Estimated by a model fitted to DFT

surrogate r2SCAN+rVV10 run on Cs2PbCl6(100) covered by Ag2ZnSnS4(001) finished: work of separation per unit area = 0.38 J m-2
surrogate r2SCAN+rVV10 run on MoO3(100) covered by BaO2(001) finished: work of separation per unit area = 0.54 J m-2